a-Ge₁₁S₄₁Se₄₈ | ML-r²SCAN+rVV10 (remark: a learned potential made the glass) | modulus of elasticity: 11.0 GPa
a-Cu₁₈Mo₁₄N₂₀Zr₄₈ | ML-DFT (r2SCAN) (remark: a learned potential made the glass; the modulus is about 15% above a fully relaxed glass's) | modulus of elasticity: 121 GPa
amorphous As39Bi7Se54 | ML-r²SCAN+rVV10 (remark: a learned potential made the glass) | modulus of elasticity: 16.6 GPa
a-Ta₀.₃₇Hf₀.₂₈P₀.₂₄Zr₀.₁₁O₂.₃₀₅ | ML-r²SCAN+rVV10 (remark: a learned potential made the glass) | modulus of elasticity: 87 GPa
amorphous C45Si15Hf32H8 at 2.856 g/cm³ | ML-r²SCAN+rVV10 (remark: a learned potential made the glass) | modulus of elasticity: 264 GPa
a-Sn₀.₇₇Si₀.₁₃Al₀.₀₆In₀.₀₄O₁.₉₅ | ML-r²SCAN+rVV10 (remark: a learned potential made the glass) | modulus of elasticity: 118 GPa
a-Si₀.₆₂Mg₀.₁₇Y₀.₁₁Al₀.₁OxNy (N/(N+O) = 0.13) | ML-r²SCAN+rVV10 (remark: a learned potential made the glass) | modulus of elasticity: 104 GPa
amorphous Sn50W34Bi16 oxide | ML-r²SCAN+rVV10 (remark: a learned potential made the glass) | modulus of elasticity: 71 GPa